Estimates, from a fitted model

Columns: ML-estimated volume per atom [Å³ per atom]; ML-estimated H_V [GPa]; ML-estimated thermal conductivity [W/mK]
GdAg₂Ge₂ = 19.58 2.21 26
EuBr = 33.6 0.83 1.5
Al₁₂Co = 16.27 3.70 47
Fe₂SnTe₂S₂ = 23.0 1.76 1.6
Ca₂Zn₃Pt₇O₁₄ = 12.06 7.4 5.3
Ca₂Te₂O₇ = 13.45 6.0 2.5
K₂Mo₀.₉W₂.₁As₄O₂₀ = 14.56 4.37 2.2
HoO2Ge2 = 16.15 5.4 13